Properties predicted by machine learning (not first-principles results)

1. glassy Si-Y-O-N (cation ratio Si:Y = 71:29, N/(N+O) = 0.29): ML-r2SCAN+rVV10 (remark: a learned potential made the glass) density 3.5 g/cm³